Neural-network predictions for known or invented materials (not simulated directly)

Formula & Method & Remark & Formation energy per atom [eV per atom] \\
\hline
Al0.47Si0.37Y0.16O1.007N0.452 glass & ML-DFT (r2SCAN) & a learned potential made the glass & -2.52 \\
amorphous Ge12Si20Ga25S43 & ML-r²SCAN+D3 & a learned potential made the glass & -0.37 \\
Ge43As10Se47 glass & ML-r²SCAN+D3 & a learned potential made the glass & -0.09 \\
72.5SiO2-17Y2O3-10.5TiO2 glass (mol%) & ML-DFT (r2SCAN) & a learned potential made the glass & -3.19 \\
Ge39Ga12Sb4Te13Se32 glass & ML-r²SCAN+D3 & a learned potential made the glass & -0.13 \\
60.1SiO2-28Al2O3-11.9La2O3 glass (mol%) & ML-DFT (r2SCAN) & a learned potential made the glass & -3.15 \\
La0.54Ta0.46O1.817N0.096 glass & ML-DFT (r2SCAN) & a learned potential made the glass & -3.21 \\
amorphous Ge12Sb14Si5Se38Te31 & ML-r²SCAN+D3 & a learned potential made the glass & -0.11 \\
39.3Al2O3-51.9SiO2-8.9Y2O3 glass (mol%) & ML-DFT (r2SCAN) & a learned potential made the glass & -3.13 \\
amorphous Al50Y26Si24 oxide & ML-DFT (r2SCAN) & a learned potential made the glass & -3.26 \\
amorphous Mg46Y39Se15 oxide & ML-DFT (r2SCAN) & a learned potential made the glass & -3.03 \\
Sb38Te50S12 glass & ML-r²SCAN+D3 & a learned potential made the glass & -0.04 \\
As15Sb10Si10Se39S26 glass & ML-r²SCAN+D3 & a learned potential made the glass & -0.22 \\
26.7Y2O3-51.9SiO2-21.5Sc2O3 glass (mol%) & ML-DFT (r2SCAN) & a learned potential made the glass & -3.46 \\
72.6SiO2-19.1Ta2O5-8.3Al2O3 glass (mol%) & ML-DFT (r2SCAN) & a learned potential made the glass & -2.94 \\
Si0.53Ta0.35Mg0.12O1.652N0.269 glass & ML-DFT (r2SCAN) & a learned potential made the glass & -2.62 \\
La0.39Si0.4Mg0.13Ti0.08O1.157N0.346 glass & ML-DFT (r2SCAN) & a learned potential made the glass & -2.84 \\
As49Si9Se31Te11 glass & ML-r²SCAN+D3 & a learned potential made the glass & -0.02 \\
Ge17Ga21Si15Te34Se13 glass & ML-r²SCAN+D3 & a learned potential made the glass & -0.15 \\
amorphous Al43Si37Co20 oxide & ML-DFT (r2SCAN) & a learned potential made the glass & -2.86 \\
amorphous As63Ta37 oxide & ML-DFT (r2SCAN) & a learned potential made the glass & -2.28 \\
61SiO2-39SrO glass (mol%) & ML-DFT (r2SCAN) & a learned potential made the glass & -3.10 \\
70.1SiO2-26Al2O3-3.9Ta2O5 glass (mol%) & ML-DFT (r2SCAN) & a learned potential made the glass & -2.97 \\
amorphous Si14Se77Te9 & ML-r²SCAN+D3 & a learned potential made the glass & -0.11 \\